Surrogate-model predictions

Calculations on Cmcm NbB(001) on F-43m YNiBi(110) with surrogate r2SCAN+rVV10 (remark: this method failed a lab check: work of separation) yield a work of separation of 2.68 J/m².
With surrogate r2SCAN+rVV10, we obtain for a tetragonal VNi₃(101)/rhombohedral TlErS₂(0001) junction (remark: this method failed a lab check: work of separation) a work of separation of 1.44 J/m².
Calculations on Cmcm ZrSi(010) on I4/mmm Pt2Si(101) with surrogate r2SCAN+rVV10 yield a work of separation of 2.82 J/m².
With surrogate r2SCAN+rVV10, we obtain for a tetragonal BaTiO₃(110)/cubic BaO(100) junction a work of separation of 0.5 J/m².
Calculations on a cubic LaTe(100)/tetragonal BaHI(001) junction with surrogate r2SCAN+rVV10 (remark: this method failed a lab check: work of separation) yield a work of separation of 0.6 J/m².
Calculations on a hexagonal Os(0001)/tetragonal InBi(001) junction with surrogate r2SCAN+rVV10 yield a work of separation of 2.19 J/m².
Calculations on a hexagonal Mo₂GaC(101̄2)/hexagonal Ti₂AlN(101̄0) junction with surrogate r2SCAN+rVV10 yield a work of separation of 3.36 J/m².
With surrogate r2SCAN+rVV10, we obtain for Zn(0001) on GeO2(0001) (quartz structure) (remark: this method failed a lab check: a work of adhesion's change between two substrates) a work of separation of 0.3 J/m².
With surrogate r2SCAN+rVV10, we obtain for a tetragonal CuAu(110)/hexagonal Zr₅Ge₃(0001) junction a work of separation of 3.28 J/m².
Calculations on a tetragonal TiAl₃(101)/cubic ScRh₃(100) junction with surrogate r2SCAN+rVV10 yield a work of separation of 5.18 J/m².
Calculations on a tetragonal FePd(101)/cubic LiF(100) junction with surrogate r2SCAN+rVV10 (remark: this method failed a lab check: work of separation) yield a work of separation of 0.38 J/m².
Calculations on Fd-3m YRh2(110) on P2/c InNbO4(110) with surrogate r2SCAN+rVV10 (remark: this method failed a lab check: work of separation) yield a work of separation of 3.04 J/m².